interface of Sr0.5Ba0.5ZrO3 with KTaO3 on PrScO3(001)
functional: an ML model of a dielectric-dependent hybrid + SOC
remark: this method failed a lab check
electron barrier from the first layer into the second: -1.54 eV

interface of KNbO3 with KSbO3 on SrTiO3(001)
functional: an ML model of a dielectric-dependent hybrid + SOC
remark: this method failed a lab check
electron barrier from the first layer into the second: -1.83 eV

interface of SrSnO3 with KTaO3 on LaScO3(001)
functional: an ML model of a dielectric-dependent hybrid + SOC
remark: this method failed a lab check
electron barrier from the first layer into the second: -0.12 eV

interface of β-Al0.5In0.25Ga1.25O3 with β-In0.25Al0.75GaO3 on β-AlIn0.5Ga0.5O3(−201)
functional: an ML model of a dielectric-dependent hybrid + SOC
remark: this method failed a lab check
electron barrier from the first layer into the second: 0.23 eV